Surrogate-model predictions

alpha-SnO (space group P4/nmm), F-on-O substitution as a nearest neighbour of S at a site normally held by O
functional: ML-HSE06
binding energy at E_F = the valence band's top: 0.07 eV

monoclinic HfO2, one Cd atom in place of a host Hf atom next to one Al atom in place of a host Hf atom
functional: ML-estimated HSE06
energy lowering upon pairing, Al_Hf(0) + Cd_Hf(0) → Al_Hf–Cd_Hf(0): 1.25 eV

B1 MgO, interstitial H complexed with interstitial vanadium
functional: estimated hybrid DFT (HSE06)
binding energy of the complex (H_i^-1 + vanadium_i^0 -> (H_i–vanadium_i)^-1, isolated defects minus complex): 0.7 eV

β-Ga2O3, F on O's site next to P on O's site
functional: ML-predicted HSE06
binding energy (positive if they attract) (between neutral defects): 2.3 eV

3C-SiC, beryllium interstitial beside substitutional germanium on the silicon sublattice
functional: estimated HSE06
complex binding energy, Ge_Si(0) + Be_i(0) → Ge_Si–Be_i(0): -0.04 eV

InGaZnO4 (space group P2/m), 1NN complex of the K_Ga substitutional defect with F at an interstitial site, an ordered alloy
functional: estimated HSE06
stabilization energy of the pair in K_Ga(0) + F_i(-1) → K_Ga–F_i(-1): 1.47 eV

diamond-cubic Ge (space group Fd-3m), Br on Ge's site next to interstitial Li
functional: surrogate HSE06
complex binding energy, Br_Ge(0) + Li_i(+1) + e⁻ → Br_Ge–Li_i(0): 0.69 eV

diamond cubic Si (space group Fd-3m), substitutional Ag on the Si site and the O interstitial side by side
functional: ML-predicted HSE06
binding energy for E_F pinned at the valence band's top: 0.64 eV

α-BeO, 1NN complex of Re substituting for Be with the Li_Be substitutional defect
functional: estimated HSE06
energy lowering upon pairing, Li_Be(-1) + Re_Be(-3) → Li_Be–Re_Be(-4): -1.37 eV

α-Al2O3, nearest-neighbor pair of substitutional Fe on the Al sublattice and Cl replacing an O atom
functional: ML-HSE06
binding energy of the -2 complex: 1.78 eV

sphalerite (ZnS), C_S-Ga_Zn pair
functional: ML-predicted HSE06
binding energy in the neutral charge state: 3.11 eV

wurtzite AlN, extra, interstitial Cl atom beside Nb at an Al site
functional: ML-predicted HSE06
pair binding energy at total charge +2: 0.45 eV